Estimates, from a fitted model

For each compound: ML-estimated elastic constant C44 [GPa]; ML-estimated volume per atom [Å³]; ML-estimated shear modulus [gigapascals]
La1.97Sr0.03ZnSe4: 31.0 25.7 28.5
K3Na3Nb2Cr2O14: 20.5 14.81 23.0
Mg0.99Ru0.01O2Cl2: 7.6 18.59 12.8
Rb2SrS2: 12.9 33.8 12.5
La0.7Y0.3Cu2: 16.4 19.74 18.7
K0.05Na0.95F: 25.0 12.86 28.7
vanadium antimonide (VSb): 82 18.93 54
GeAg: 29.2 18.53 26.7
Ca0.12Si2.98Mn2.43Fe0.47Ge0.02Al1.98O12: 97 9.83 97
Zr3WSe8: 13.2 23.3 23.4
CrSbNi: 58 16.69 53
B4Ca2Mg2O12Sn: 53 10.54 58
Mo5Al0.2Ge0.8B2: 155 12.72 135
Zr0.14Yb0.86: 19.6 37.3 11.9
Nb3.3Fe9.7: 100 12.83 80
Ni0.69Ga0.31: 71 11.60 61
Co2O: 45.1 10.38 45.2
V0.76Cr0.24: 34.0 13.27 47.1
HfN0.8P0.2Cl0.7: 29.0 16.96 42.7
Ti2Mg2CrIn3O12: 80 11.12 77
magnesium metastannate (MgSnO3): 82 11.13 87
LiRbCl2: 7.4 26.7 10.1
SmTaSe4: 16.1 24.7 23.6
Y3Au: 16.5 28.2 18.1